{"compound": "orthorhombic CH4N3Rb", "space_group": "Pnma, No. 62", "method": "ML-r²SCAN+rVV10 shifted to the HSE06 gap", "estimated absorption threshold measured from the band-gap energy [eV]": 0.222}
{"compound": "monoclinic MnZnF5", "space_group": "P2_1/c, No. 14", "method": "ML-r²SCAN+U shifted to the HSE06 gap", "estimated absorption threshold measured from the band-gap energy [eV]": 0.141}
{"compound": "trigonal Sn3Rb2HCl7", "space_group": "P312, No. 149", "method": "ML-r²SCAN shifted to the HSE06 gap + spin-orbit coupling", "estimated absorption threshold measured from the band-gap energy [eV]": 0.089}
{"compound": "AgTaSe3", "space_group": "Pnma", "method": "ML-r²SCAN shifted to the HSE06 gap", "estimated absorption threshold measured from the band-gap energy [eV]": 0.100}